Surrogate-model predictions

Crystal; Method; Remark; Interfacial work of separation [J m⁻²]
RuAl(110) on top of Sr-terminated SrSnO3(010) (orthorhombic perovskite structure); surrogate r²SCAN+rVV10; this method failed a lab check: a work of adhesion's change between two substrates; 0.9
Dy(10-10) (P6_3/mmc)/Sm(0001) (P6_3/mmc) stack; surrogate r²SCAN+rVV10; -; 2.1
BiGaO3(001) (Pcca)/LaGaO3(100) (Pnma) stack; surrogate r²SCAN+rVV10; -; 1.6
CuScS2(11-20) (P3m1)/TbNiSb(110) (F-43m) stack; surrogate r²SCAN+rVV10; -; 1.5
Ba3P2O8(0001) (R-3m)/InSbS3(001) (Pnma) stack; surrogate r²SCAN+rVV10; -; 0.3
C2/m CuAl(10-1) on P63/mmc Re(0001); surrogate r²SCAN+rVV10; -; 3.8
YIr2(100) (Fd-3m)/YB12(100) (Fm-3m) stack; surrogate r²SCAN+rVV10; -; 4.4
Fm-3m CaF2(111) on C2/m Gd3BiO3(20-1); surrogate r²SCAN+rVV10; -; 1.2
NiSi(001) (Pnma)/YMg(100) (Pm-3m) stack; surrogate r²SCAN+rVV10; -; 3.4
TmTl(111) (Pm-3m)/VRh3(110) (Pm-3m) stack; surrogate r²SCAN+rVV10; -; 4
PtAl(110) (P2_13)/Au(100) (Fm-3m) stack; surrogate r²SCAN+rVV10; -; 2.7
Ru2Si(001) (Pnma)/Sr2Sn(100) (Pnma) stack; surrogate r²SCAN+rVV10; this method failed a lab check: work of separation; 1.8
RbI(100) (Fm-3m)/LaAlO3(110) (Pm-3m) stack; surrogate r²SCAN+rVV10; -; 0.3
IrO2(101) (P4_2/mnm)/Na2PtO2(001) (Immm) stack; surrogate r²SCAN+rVV10; this method failed a lab check: work of separation; 1.2
ZrPtGe(001) (Pnma)/GaAs(111)A (F-43m) stack; surrogate r²SCAN+rVV10; this method failed a lab check: work of separation; 2.1
Ru5Si3(010) (Pbam)/Pd7Se4(100) (P2_12_12) stack; surrogate r²SCAN+rVV10; -; 2.9